Estimated by a model fitted to DFT

With ML-r2SCAN+rVV10, we obtain for Pm-3n Cr3Si(100) on R-3m Sb2Te3(0001) (remark: this method failed a lab check: work of separation) a work per unit area to separate the interface into two free surfaces of 2.02 J/m^2. Calculations on a film of ScB2(0001) on Ru2Si(100) with ML-r2SCAN+rVV10 yield a work per unit area to separate the interface into two free surfaces of 5.75 J/m^2. With ML-r2SCAN+rVV10, we obtain for P-3m1 Sc2C(0001) on P6422 TaSi2(0001) a work per unit area to separate the interface into two free surfaces of 3.59 J/m^2. Calculations on a film of YGe(001) on K(110) with ML-r2SCAN+rVV10 yield a work per unit area to separate the interface into two free surfaces of 0.64 J/m^2. Calculations on a film of RuB2(100) on CrSBr(001) with ML-r2SCAN+rVV10 (remark: this method failed a lab check: work of separation) yield a work per unit area to separate the interface into two free surfaces of 0.44 J/m^2. Calculations on P-3m1 HfTe2(0001) on Cmce Ga(001) with ML-r2SCAN+rVV10 yield a work per unit area to separate the interface into two free surfaces of 0.48 J/m^2. With ML-r2SCAN+rVV10, we obtain for a film of Zr3O(0001) on SmRh(111) a work per unit area to separate the interface into two free surfaces of 3.62 J/m^2. With ML-r2SCAN+rVV10, we obtain for Re(0001) on HfC(001) (remark: this method has passed no lab check, and failed one on pairs that react) a reversible work per unit area to separate the interface into two free surfaces of 3.47 J/m^2. Calculations on P63/mmc Ti2InN(0001) on Pm-3m CsCl(100) with ML-r2SCAN+rVV10 (remark: this method failed a lab check: work of separation) yield a work per unit area to separate the interface into two free surfaces of 0.87 J/m^2. With ML-r2SCAN+rVV10, we obtain for a film of Co2MnSi(111) on MgAl2Se4(0001) (remark: this method failed a lab check: work of separation) a work per unit area to separate the interface into two free surfaces of 0.84 J/m^2. Calculations on a film of Y3Ge5(010) on PdSi(101) with ML-r2SCAN+rVV10 yield a work per unit area to separate the interface into two free surfaces of 1.84 J/m^2. With ML-r2SCAN+rVV10, we obtain for a film of La3TaO7(110) on LiC(101) a work per unit area to separate the interface into two free surfaces of 0.75 J/m^2. Calculations on a film of ThNi2(10-11) on LaCrO3(100) with ML-r2SCAN+rVV10 (remark: this method failed a lab check: work of separation) yield a work per unit area to separate the interface into two free surfaces of 2.11 J/m^2. With ML-r2SCAN+rVV10, we obtain for In(101) on Si-ended V3Si(111) (remark: this method has passed no lab check, and failed one on pairs that react) a reversible work per unit area to separate the interface into two free surfaces of 2.2 J/m^2. Calculations on a film of CoGe2(111) on Si(100) with ML-r2SCAN+rVV10 (remark: this method failed a lab check: work of separation) yield a work per unit area to separate the interface into two free surfaces of 2.13 J/m^2. Calculations on a film of SiC(110) [F-43m] on GdAlO3(100) with ML-r2SCAN+rVV10 yield a work per unit area to separate the interface into two free surfaces of 3.15 J/m^2.